The numbers that follow are not calculations or measurements: all are machine-learned estimates of what the specified method would give. Some random noise has been added.

The short answer is that the ML-predicted r2SCAN work of adhesion (energy per area to part the interface into relaxed surfaces, leaving the impurity where the energy is lower) for the Ir(001)/Pd₂Si(101̄1) (Fe2P structure) stack with 11.7 O atoms per square nanometre between the layers (remark: not checked against measurements) is 1.3 J/m^2.
The ML-predicted r2SCAN separation energy per unit area (after relaxation, impurity kept on the side that minimizes the energy) for the Bi(0001)-on-Ti-terminated TiB₂(0001) (aluminium diboride structure) interface carrying 7.9e14 N atoms per square centimetre (remark: not checked against measurements) is about 0.34 J/m^2.
Going by ML-predicted HSE06, the neutral binding energy (referenced to the two isolated neutral defects, positive if pairing is favoured) for an adsorbed Zr atom and the P_Te substitutional defect side by side in 1L-MoTe₂ should be about 1.26 eV.
For a substitutional gallium impurity at the titanium site next to iron in an interstitial position in anatase (TiO2), the binding energy E_b (neutral defects, positive means attraction) at the ML-predicted HSE06 level of theory is 3.12 eV.
The ML-predicted r2SCAN+rVV10 work of adhesion (energy per area to part the interface into relaxed surfaces, leaving the impurity where the energy is lower) for the CuPd(110)/IrO₂(100) (rutile structure) interface with 7.1 Zr atoms per square nanometre (remark: this method has passed no lab check, and failed one on pairs that react) is 1.88 J/m^2.
With the ML-predicted r2SCAN functional, the segregation energy (energy change on moving the dopant from inside the semiconductor to its most stable interface site) for an extra Cu atom between lattice sites at an interface site in the NbC/Si(001) stack (remark: an idealized interface) works out to -2.14 eV.
Our ML-predicted HSE06 estimate of the complex binding energy (neutral pair from neutral constituents, positive if bound) for P on Ge's site next to interstitial O in zinc-blende SiGe (F-43m, an ordered alloy) is 0.74 eV.
Property: binding energy (positive if they attract) (between neutral defects); system: a defect pair of a substitutional In atom and a substitutional Re atom in Si; ML-predicted HSE06 value: about 0.0 eV.
Method: ML-predicted r2SCAN; property: work of separation (relaxed separated slabs minus the joined interface, per unit area, with the impurity on its preferred side); structure: the Ni(111)/LiTaO₃(112̄0) (lithium niobate structure) interface with 0.60 ML of O (remark: not checked against measurements); value: 0.2 J/m^2.
Next is substitutional Zn on the Si site where BeAu meets Si(001) (remark: an idealized interface), where ML-predicted r2SCAN puts the segregation energy (dopant energy at the best interface site minus that inside the semiconductor) at -1.8 eV.
